Machine-learning estimates, not calculations

According to ML-predicted r2SCAN+rVV10, the KYS₂(101̄4)/FeAs₂(010) interface has an ideal work of separation (W_sep) of 0.4 J m⁻².

At the ML-predicted r2SCAN+rVV10 level, the YbSi₂(112̄1)/ZrTe₂(0001) interface shows an ideal work of separation (W_sep) of 0.9 J m⁻².